Surrogate-model predictions

With estimated r2SCAN, we obtain for Ge_i^+4 in Y3Al5O12 (garnet) a migration barrier of 1.43 eV.